Machine-learning estimates for real and hypothetical materials (not calculations).

At the ML model of the study of adsorption in HSE06 (starting from r²SCAN's structures) level, GaHfV2N2(10-10) surface (P6_3/mmc) shows an adsorption energy of H by HSE06 of -0.44 eV.
At the ML-r2SCAN level, a neutral In vacancy in HfIn2 (I41/amd) (In-rich) shows a defect formation energy of 1.02 eV.
According to ML-r2SCAN, a dilute Y dopant in niobium (Nb) has a heat of solution from its element of 1.49 eV.
According to ML-r²SCAN, quasi-harmonic to first order, Y5Re2Bi12 (C2/m) has a mean linear thermal expansion at 300 K by r2SCAN of 13.2 10⁻⁶/K.
At the ML-r2SCAN level, LaPH (P21/m) shows a hole mass of 0.55 m_e.
According to ML-r²SCAN+rVV10, monolayer MoSe2 on VTe2 has a unrelaxed work of separation of 0.30 J/m².
According to ML-r²SCAN with HSE06's shift, amorphous P51Ti41Al8 oxide (remark: a learned potential made the glass; this method failed a lab check) has an estimated Tauc gap of 4.25 eV.
According to ML-r²SCAN+rVV10, C21H44LiN3Si2 (P1) has a bulk modulus of 9.9 GPa.
At the ML-r2SCAN level, the AlAs(110)–PtSn2 interface shows an interface energy of 0.85 J/m².
According to ML-r²SCAN+rVV10 with HSE06 band edges, R-3m RbDyO2(0001) grown on Immm K2PtS2(001) (remark: 4f levels left out) has a valence offset (film less substrate) of -1.08 eV.
According to ML-r²SCAN+rVV10, Bi(0001)/BN(0001) (layered boron nitride type) (remark: this method failed a lab check) has a work of separation of 0.28 J/m².
According to ML-r2SCAN, BYNO (Ba2YNbO6) (P-6m2) (at 300 K) has an isotopically pure lattice thermal conductivity of 2.19 W/(m K).